## LiAlF4 [P21/c]
ML-r2SCAN results
bulk modulus: 77 GPa